Machine-learning estimates, not calculations

When trigonal La2O3(0001)/rhombohedral Ba2NF(0001) is calculated with ML-predicted r²SCAN+rVV10, the W_sep is 0.94 J/m².

We ran ML-predicted r²SCAN+rVV10 on L21 Co2MnAl(110)/cubic La2O3(110) (remark: this method failed a lab check: work of separation) and found that its W_sep is 1.68 J/m².

When Pm-3m TiIr3(110) on Pm-3m NbO(100) is calculated with ML-predicted r²SCAN+rVV10, the W_sep is 4.86 J/m².

We ran ML-predicted r²SCAN+rVV10 on the Sb(0001)/SiO2(100) (rutile structure) interface (remark: this method failed a lab check: a work of adhesion's change between two substrates) and found that its W_sep is 0.24 J/m².

When hexagonal Ru7B3(10-10)/orthorhombic ScGe(010) is calculated with ML-predicted r²SCAN+rVV10, the W_sep is 3.76 J/m².

We ran ML-predicted r²SCAN+rVV10 on Pm-3m NbO(100) on I4/mcm Ta2Si(101) and found that its W_sep is 4.14 J/m².

When B2 TiRe(111)/cubic YMg(110) is calculated with ML-predicted r²SCAN+rVV10, the W_sep is 3.43 J/m².

When orthorhombic Si2N2O(100)/rhombohedral Ga2O3(01-12) is calculated with ML-predicted r²SCAN+rVV10, the W_sep is 3.29 J/m².